Estimates, from a fitted model

# ML-estimated shear modulus [GPa]; ML-estimated mean atomic volume [Å^3]
Cu6Ge5 (C2/c, #15) = 45 14.64
CeSi3 = 61 18.33
Fe0.3Zr0.7Cl2.87 = 9 26.1
Hf0.98Nb0.02C0.967 = 190 12.75
Ni2SiN4 = 90 9.86
NiLi2Te2O8 = 62 10.60
Zn3Lu2 = 41 20.0
SiTeAu = 23 24.2
Pnma Mo3N2 = 160 10.99
Sn2Y2Sr2O9 = 74 13.81
RuSr = 17 29.3
PrFe6Ga6 = 61 14.71
TiCd2As2 = 34 21.3
SiBr6 = 3.8 35.1
SnZr6SiC4 = 110 15.52